Output of a DFT surrogate for materials that may not exist (not simulated directly):

| crystal | symmetry | theory | result |
|---|---|---|---|
| Ti2N2ICl | No. 51 | ML-HSE06 | estimated bandgap 0.70 eV |
| monoclinic AlNbO4(001)/orthorhombic CrSBr(001) | - | ML-r2SCAN+rVV10 with HSE06 band edges | band offset VBM(AlNbO4) − VBM(CrSBr) -1.15 eV |